# Estimates from a network trained on simulations for materials that may not exist (not simulated directly)

amorphous Ge51Co37B12 oxide | ML-r2SCAN+rVV10 (remark: a learned potential made the glass) | Young's modulus: 58 GPa
a-Si₀.₅₅Ge₀.₂₄Mg₀.₂₁O₁.₇₉ | ML-r2SCAN+rVV10 (remark: a learned potential made the glass) | Young's modulus: 70 GPa
amorphous As47Ti15Te29Se9 | ML-r2SCAN+rVV10 (remark: a learned potential made the glass) | Young's modulus: 27.2 GPa
a-Hf₀.₆₄Mg₀.₂₅Al₀.₁₁O₁.₇ | ML-r2SCAN+rVV10 (remark: a learned potential made the glass) | Young's modulus: 147 GPa